# Learned estimates of DFT results for real and hypothetical materials

With ML-r²SCAN+rVV10, we obtain for a-As$_{26}$Sb$_{28}$S$_{46}$ (remark: a learned potential made the glass) a Young's modulus of 19.8 GPa.
With ML-r2SCAN, we obtain for trigonal Sc$_{5}$PuSi$_{2}$AsP in No. 156 an estimated band gap E$_{g}$ of 0.00 eV.
Calculations on orthorhombic PtMn$_{6}$Ti$_{12}$Ca$_{2}$O$_{34}$ in No. 51 with ML-r2SCAN yield a compression modulus of 183 GPa.
With ML-r2SCAN, we obtain for the (001) surface plane of orthorhombic Au$_{4}$Rh$_{5}$La$_{2}$ in No. 69 a work function φ of 4.28 eV.
Calculations on orthorhombic Mn$_{2}$CaB$_{6}$ in No. 71 with ML-r2SCAN yield a compression modulus of 180 GPa.
With ML-r2SCAN, we obtain for trigonal InYK$_{2}$O$_{4}$ in No. 164 a m$_{h}$* of 3.7 m_0.
Calculations on the (001) surface of BrN4Cl2F in P21 with ML-r²SCAN+rVV10 yield a surface formation energy of 0.14 J m⁻².
Calculations on the (10$\bar{1}$) surface plane of monoclinic Hf$_{4}$BSi$_{2}$ in No. 12 with ML-r2SCAN yield a work function φ of 4.03 eV.
With ML-r2SCAN, we obtain for tetragonal SnIn$_{2}$NiLa in No. 107 an E$_{form}$ of -0.54 eV/atom.
Calculations on the (01$\bar{1}$) surface plane of triclinic ZrCa$_{16}$Ge$_{15}$O$_{48}$ in No. 2 (from the bulk band edges) with ML-HSE06 yield an E$_{vac}$ − E$_{VBM}$ of 7.40 eV.
With ML-r2SCAN, we obtain for the (10$\bar{1}$4) surface plane of rhombohedral CoV$_{8}$ in No. 148 a surface formation energy of 2.80 J m⁻².
With ML-r²SCAN+U, we obtain for trigonal HgZnCaF$_{6}$ in No. 163 (remark: without LO-TO splitting) a maximum zone-center phonon frequency (no LO-TO splitting) of 457 cm⁻¹.
Calculations on tetragonal Ba$_{2}$ZrO$_{4}$ (001) contacted by fcc Au (111) with ML-r²SCAN+rVV10 with HSE06 band edges (remark: this method failed a lab check) yield a Schottky barrier height for electrons of 2.78 eV.
With ML-r2SCAN, we obtain for a dilute Ga solute in Hf in P6/mmm a dissolution energy from the elemental solute of -0.55 eV.
With ML-r2SCAN, we obtain for rhombohedral WSc$_{16}$Pt$_{15}$O$_{56}$ in No. 166 (remark: without LO-TO splitting) a maximum zone-center phonon frequency (no LO-TO splitting) of 738 cm⁻¹.
With ML-r2SCAN, we obtain for tetragonal Ir$_{14}$Ni$_{4}$FeCr$_{3}$ in No. 123 a compression modulus of 294 GPa.
Calculations on orthorhombic AlLaO$_{3}$ in No. 62 with ML-r2SCAN yield an average linear thermal expansion coefficient at 300 K of 7.9 ×10⁻⁶ K⁻¹.
With ML-r²SCAN+rVV10, we obtain for amorphous Ge23S56Te21 (remark: a learned potential made the glass) a mass density of 3.41 g cm⁻³.
Calculations on the (102) surface plane of tetragonal InCuTe$_{2}$ in No. 122 with ML-r2SCAN yield an OOH adsorption energy (r2SCAN) of 3.81 eV.
Calculations on oxygen vacancy diffusion in tetragonal Sc$_{2}$Ba$_{3}$O$_{5}$S in No. 123 (ion charge: -2, path: the easiest) with ML-r²SCAN on a learned potential's paths yield a migration barrier of 0.62 eV.
Calculations on orthorhombic InBr (110) on a cubic Si (100) substrate with ML-r²SCAN+rVV10 with HSE06 band edges yield a band offset VBM(InBr) − VBM(Si) of -0.04 eV.
Calculations on orthorhombic CaBa$_{2}$P$_{2}$ in No. 36 with ML-LAK yield an E$_{form}$ of -1.26 eV/atom.
Calculations on the (11$\bar{1}$) surface plane of monoclinic TaON in No. 14 (from the bulk band edges) with ML-HSE06 yield an E$_{vac}$ − E$_{VBM}$ of 7.30 eV.
With ML-r²SCANh, we obtain for orthorhombic Pd$_{3}$SnO$_{8}$ in No. 71 an ε(0) of 13.8.